Machine-learning estimates, not calculations

| Formula | Space group | System | Method | Result |
|---|---|---|---|---|
| HfO2 | Pca21 | nearest-neighbor pair of interstitial Cr and substitutional La on the Hf sublattice | surrogate HSE06 | binding energy (positive if they attract) (La_Hf(-1) + Cr_i(-1) → La_Hf–Cr_i(-2)) 0.3 eV |
| sapphire (Al2O3) | - | interstitial H next to interstitial N | ML-estimated HSE06 | E_B (neutral) 4.46 eV |
| HfZrO4 | Pc | first-neighbour pair formed by one Ge atom in place of a host Zr atom and W occupying one Hf site, an ordered alloy | ML-predicted HSE06 | defect-pair binding energy for Ge_Zr(-2) + W_Hf(0) → Ge_Zr–W_Hf(-2) 0.15 eV |
| diamond cubic Si | Fd-3m | interstitial C next to interstitial Cu | ML-estimated HSE06 | binding energy (positive if they attract) (C_i(-1) + Cu_i(0) → C_i–Cu_i(-1)) 1.61 eV |
| 3C-SiC | - | O atom occupying a Si site beside N substituting for Si | surrogate HSE06 | binding energy at E_F = the valence band's top 0.03 eV |
| Si2N2O | Cmc21 | N on O's site next to interstitial Fe | ML-estimated HSE06 | binding energy, neutral complex from neutral partners 2.89 eV |
| tetragonal SrTiO3 | - | As occupying one Sr site in the first coordination shell of interstitial H | ML-estimated HSE06 | stabilization energy of the pair in As_Sr(-1) + H_i(+1) → As_Sr–H_i(0) 0.83 eV |
| zinc-blende SiGe | - | Al on Si's site next to B on Si's site, an ordered alloy | ML-predicted HSE06 | binding energy of the -2 complex -0.28 eV |
| Ge-I | - | Zn substituting for Ge immediately neighbouring the Cl_i defect | ML-estimated HSE06 | energy lowering upon pairing, Zn_Ge(-2) + Cl_i(+1) → Zn_Ge–Cl_i(-1) 1.03 eV |
| wurtzite AlN | - | Y substituting for Al adjacent to interstitial Mn | surrogate HSE06 | E_B (neutral) 0.36 eV |
| monoclinic ZrO2 | - | nearest-neighbor pair of selenium at an oxygen site and indium at a zirconium site | ML-predicted HSE06 | binding energy (positive if they attract) (In_Zr(-1) + Se_O(+4) → In_Zr–Se_O(+3)) 1.5 eV |
| bulk 2H-MoS2 | - | Ba on Mo's site next to interstitial Mn | estimated HSE06 | E_B (neutral) 2.83 eV |
| quartz-type GeO2 | - | interstitial Li immediately neighbouring a single F atom replacing O | ML-estimated HSE06 | fixed-charge binding energy for F_O(+1) + Li_i(+1) → F_O–Li_i(+2) -0.62 eV |
| β-Ga2O3 | - | boron in place of one gallium atom next to iron in place of one gallium atom | ML-estimated HSE06 | binding energy (positive if they attract) (B_Ga(0) + Fe_Ga(0) → B_Ga–Fe_Ga(0)) 0.08 eV |
| cubic In2O3 | - | complex of beryllium on the indium site and a titanium atom occupying an indium site | ML-predicted HSE06 | complex binding energy for total charge +1 0.19 eV |
| litharge-type SnO | - | Nb_Sn-Be_i pair | ML-predicted HSE06 | association energy for Nb_Sn(+1) + Be_i(+2) → Nb_Sn–Be_i(+3) -0.37 eV |